Machine-learning estimates, not calculations

cubic calcium fluoride (CaF2) (Fm-3m), interstitial N atom paired with O incorporated on the F sublattice (N_i–O_F) / ML-estimated hybrid DFT (HSE06) (remark: shallow levels aren't counted) / ε(+/0) − Ev: 3.5 eV
zinc-blende AlAs (F-43m), Ga on Al's site next to Ga on As's site / surrogate hybrid DFT (HSE06) / pair binding energy for (Ga_Al-Ga_As) (q = -2) formed from Ga_Al (q = 0) + Ga_As (q = -2) (positive if bound): 0.16 eV
β-Ga2O3, N incorporated on the O sublattice paired with Ag incorporated on the Ga sublattice (N_O–Ag_Ga) / surrogate hybrid DFT (HSE06) / pair binding energy for (Ag_Ga-N_O) (q = -1) formed from Ag_Ga (q = -1) + N_O (q = 0) (positive if bound): 0.78 eV
CuAu-I ordered GaInAs2, interstitial H atom paired with Cl incorporated on the As sublattice (H_i–Cl_As), an ordered alloy / ML-predicted hybrid DFT (HSE06) / pair binding energy for (Cl_As-H_i) (q = +1) formed from Cl_As (q = 0) + H_i (q = +1) (positive if bound): 0.56 eV
baddeleyite-type HfO2, Hf on the O site paired with Al incorporated on the Hf sublattice (Hf_O–Al_Hf) / surrogate hybrid DFT (HSE06) (remark: shallow levels aren't counted) / ε(+/0) − Ev: 4.12 eV
monoclinic hafnium zirconium oxide (HfZrO4) (Pc), interstitial Li atom paired with a Zr vacancy (Li_i–V_Zr), an ordered alloy / ML-hybrid DFT (HSE06) (remark: shallow levels aren't counted) / acceptor ionization energy (0/-): 1.46 eV
bcc Mo (Im-3m), Mo-vacancy-assisted migration of Mo-site Se / estimated DFT (r2SCAN) / migration barrier: 1.62 eV
sapphire (Al2O3), interstitial C atom paired with Ba incorporated on the Al sublattice (C_i–Ba_Al) / ML-estimated hybrid DFT (HSE06) / pair binding energy for (Ba_Al-C_i) (q = +3) formed from Ba_Al (q = -1) + C_i (q = +4) (positive if bound): 3.25 eV
Si2N2O (Cmc21), Mn on Si's site next to N on O's site / ML-predicted hybrid DFT (HSE06) (remark: shallow levels aren't counted) / donor ionization energy (+/0): 5.88 eV
cubic Y2O3 (Ia-3), Sb on Y's site next to Zn on Y's site / ML-estimated hybrid DFT (HSE06) / pair binding energy for (Sb_Y-Zn_Y) (q = -3) formed from Sb_Y (q = -2) + Zn_Y (q = -1) (positive if bound): -0.01 eV
zinc blende SiC, Sn incorporated on the C sublattice paired with Sc incorporated on the Si sublattice (Sn_C–Sc_Si) / estimated hybrid DFT (HSE06) (remark: shallow levels aren't counted) / donor ionization energy (+/0): 1.25 eV
zinc-blende CdTe (F-43m), I on Te's site next to Na on Cd's site / surrogate hybrid DFT (HSE06) / pair binding energy for neutral pair from neutral constituents (positive if bound): 2.13 eV
zinc blende GaSb, interstitial Cr atom paired with an interstitial Be atom (Cr_i–Be_i) / ML-estimated hybrid DFT (HSE06) (remark: shallow levels aren't counted) / ε(2+/+) − Ev: 0.28 eV
tetragonal HfSiO4 (I41/amd), interstitial Be atom paired with Al incorporated on the Hf sublattice (Be_i–Al_Hf) / ML-hybrid DFT (HSE06) / pair binding energy for neutral pair from neutral constituents (positive if bound): 4.5 eV
low quartz (SiO2), O on the Si site paired with As incorporated on the O sublattice (O_Si–As_O) / ML-predicted hybrid DFT (HSE06) / pair binding energy for (As_O-O_Si) (q = +1) formed from As_O (q = +1) + O_Si (q = 0) (positive if bound): 5.02 eV
ZrSiO4 (I41/amd), Be on Zr's site next to I on O's site / surrogate hybrid DFT (HSE06) (remark: shallow levels aren't counted) / ε(+/-) − Ev: 1.62 eV
rutile GeO2 (P42/mnm), S interstitial migration, q = 0 / estimated DFT (r2SCAN) / migration barrier: 0.83 eV
hexagonal La2O3, Zn incorporated on the La sublattice paired with N incorporated on the O sublattice (Zn_La–N_O) / ML-predicted hybrid DFT (HSE06) (remark: shallow levels aren't counted) / ε(2+/+) − Ev: 2.13 eV
wurtzite AlN (P63mc), Te incorporated on the N sublattice paired with Si incorporated on the Al sublattice (Te_N–Si_Al) / ML-estimated hybrid DFT (HSE06) (remark: shallow levels aren't counted) / donor ionization energy (+/0): 1.29 eV
zinc blende GaAs, Sr incorporated on the Ga sublattice paired with Cl incorporated on the As sublattice (Sr_Ga–Cl_As) / surrogate hybrid DFT (HSE06) / pair binding energy for neutral pair from neutral constituents (positive if bound): 2.06 eV
garnet Al5Y3O12 (Ia-3d), Sb interstitial migration, q = -1 / surrogate DFT (r2SCAN) / migration barrier: 0.72 eV
rutile SnO2 (P42/mnm), Zn on Sn's site next to interstitial Li / surrogate hybrid DFT (HSE06) (remark: shallow levels aren't counted) / ε(+/0) − Ev: 0.52 eV
wurtzite GaN, interstitial K atom paired with Cd incorporated on the Ga sublattice (K_i–Cd_Ga) / surrogate hybrid DFT (HSE06) (remark: shallow levels aren't counted) / ε(+/0) − Ev: 0.05 eV
YOF (R-3m), Fe migration by the interstitial mechanism, rhombohedral, charge +2 / estimated DFT (r2SCAN) / migration barrier: 2.26 eV